| formula | space group | system | method | result |
|---|---|---|---|---|
| Ba3Zn2C2 | C2/m | - | ML-r2SCAN | ħω_p (intraband, unscreened) 2.45 eV |
| Cd2Al6O11 | I4/mmm | - | ML-r²SCAN+U | predicted direct gap Eg^dir 3.58 eV |
| La2ScIn | P4/mmm | - | ML-r2SCAN | N(EF) 1.03 per eV per atom |
| TlAcTe2(10-17) surface | R-3m | from the bulk band edges | ML-r²SCAN+rVV10 | electron affinity 2.93 eV |
| TiGe2SbF13 | P21/m | - | ML-r²SCAN shifted to the HSE06 gap | n at 589 nm 1.68 |
| W10Si3B3 | Fmm2 | - | ML-r2SCAN | absorptive part of the interband relative permittivity at 0.75 eV 78 |
| NbFePdAl | Pmmm | - | ML-r2SCAN | lightness in the CIE L*a*b* color space 78.8 |
| Ba6LaUInAgS12 | P-3 | - | ML-r²SCAN+rVV10 shifted to the HSE06 gap | n∞ 2.33 |